Values estimated by a neural network for materials that may not exist

[ML-DFT-r2SCAN] trigonal Mn24Zr5ReO36 (P-3, No. 147): predicted electronic band gap = 0.86 eV
[ML-r2SCAN+rVV10] bilayer CuC2NH2I (remark: this method failed a lab check): energy per unit area required to separate the layers = 0.254 J/m²
[ML-DFT-HSE06] triclinic Ca8ReAs7S24 (P1, No. 1): predicted electronic band gap = 1.54 eV
[ML-r2SCAN with HSE06 band edges] rhombohedral Tb2SiO4Se (R32, No. 155), Tb interstitial, under the most favorable growth conditions for the defect (remark: further charges may be stable): defect formation enthalpy with the Fermi energy at midgap = 5.95 eV
[ML-HSE06 + spin-orbit coupling] junction between Al0.75Ga0.25N and In0.1875Ga0.8125N on a (0001) Cd0.0625Zn0.9375O substrate (remark: this method failed a lab check): conduction band offset (In0.1875Ga0.8125N relative to Al0.75Ga0.25N) = -1.29 eV
[ML-r2SCAN+rVV10] P-1 HfZrO4(001) [baddeleyite (001)] on F-43m AlSb(100), fit 2 (remark: this method failed a lab check): work per unit area to separate the interface into two free surfaces = 1.40 J/m²
[ML-DFT-HSE06] (1 1 0)-oriented orthorhombic CaMg3Ni2O6 surface (Immm, No. 71), from the bulk band edges: ionization energy = 5.29 eV
[ML-r2SCAN on a learned potential's paths] monoclinic BaZnSbTe4 (P21/m, No. 11), Te vacancy diffusion, path: the easiest: migration barrier E_m = 0.61 eV
[ML-DFT-r2SCAN] (1 1 0)-oriented orthorhombic NaZn2AlO4 surface (Pmn21, No. 31): ionization energy = 5.46 eV
[ML-r2SCAN+rVV10] Sn(110)/ScAl3N4(010) [wurtzite (11-20)] junction (remark: this method failed a lab check): work per unit area to separate the interface into two free surfaces = 1.06 J/m²
[ML-DFT-r2SCAN] orthorhombic BaYCuO3 (Pbcm, No. 57), neutral missing Y atom, Y-rich: formation energy E_f = 10.45 eV
[ML-DFT-r2SCAN] Li2La2Si2GeO10 (P21/c): effective mass of a hole (m*_h) = 7.8 mₑ
[ML-r2SCAN+rVV10 with HSE06 band edges] Au(111)/K2NiF4-structured Sr2TiO4(001): Schottky barrier height for electrons = 2.09 eV
[an ML model of a dielectric-dependent hybrid + spin-orbit coupling] junction between β-In0.25Ga1.75O3 and β-Al1.25Ga0.75O3 on a (001) β-Al0.75In0.25GaO3 substrate (remark: this method failed a lab check): conduction band offset (β-Al1.25Ga0.75O3 relative to β-In0.25Ga1.75O3) = 1.26 eV
[ML-DFT-r2SCAN] amorphous Ir0.61B0.2W0.19 (remark: a learned potential made the glass; the modulus is about 15% above a fully relaxed glass's): modulus of elasticity = 199 GPa
[ML-r2SCAN+rVV10] P4/nmm ZrS(001) on Pnma BaCeO3(001) (remark: this method failed a lab check): work per unit area to separate the interface into two free surfaces = 1.22 J/m²
[ML-r2SCAN with HSE06 band edges] SiGe(110)/Ta3B4 interface (remark: this method failed a lab check): Schottky barrier height for electrons = 0.65 eV
[ML-DFT-HSE06] (1 1 -1)-oriented monoclinic LaTaO4 surface (C2/c, No. 15), from the bulk band edges: ionization energy = 6.10 eV
[ML-r2SCAN+rVV10] bilayer GeAsSe (remark: this method failed a lab check): energy per unit area required to separate the layers = 0.272 J/m²
[ML-r2SCAN+rVV10] RbTi2Cr3Te8 (C2/m): formation energy = -0.72 eV/atom
[ML-r2SCAN+rVV10 with HSE06 band edges] rhombohedral MoSeS (R3m, No. 160), S-site P, under the most favorable growth conditions for the defect (remark: further charges may be stable): defect formation enthalpy with the Fermi energy at midgap = 0.46 eV
[ML-DFT-r2SCAN] NaTb(BrO4)2·H2O (P3121): m_e* = 1.05 mₑ
[ML-r2SCAN+U] trigonal Sc2TiGa6Co4O18 (P3, No. 143): m_e* = 3.9 mₑ
[ML-HSE06 + spin-orbit coupling] junction between In0.4375Ga0.5625As and In0.1875Al0.8125As on a (001) GaAs substrate (remark: this method failed a lab check): conduction band offset (In0.1875Al0.8125As relative to In0.4375Ga0.5625As) = 0.52 eV